According to ML-HSE06, lithium nickel oxide (I41/a) has a refractive index of 2.43.
According to ML-r2SCAN, Ca3NaSbS6 (R-3c) has a refractive index of 2.36.
According to ML-r²SCAN+U and HSE06, Mn4Sb2O9 (Pbcn) has a refractive index of 1.98.
According to ML-HSE06, ScAl7N8 (Cm) has a refractive index of 2.10.
According to ML-HSE06, CdAg2GeS4 (I-42m) has a refractive index of 2.41.
According to ML-r2SCAN, Sn4OF6 (P212121) has a refractive index of 1.84.
According to ML-r2SCAN, Ni2Co4ZrO8 (P-1) has a refractive index of 2.42.
At the ML-r²SCAN+U, of the electrons alone, at long wavelengths level, LuBiO4 (P-1) shows a refractive index of 2.35.
At the ML-HSE06 level, PdCoSr9N4O6 (P-1) shows a refractive index of 2.24.
At the ML-HSE06 level, Rh4Fe2Be2CaO12 (I-42m) shows a refractive index of 2.41.
At the ML-HSE06 level, V2PuKO8 (P21/c) shows a refractive index of 1.89.
At the ML-HSE06 level, Rb2SrBeH6 (P3) shows a refractive index of 1.67.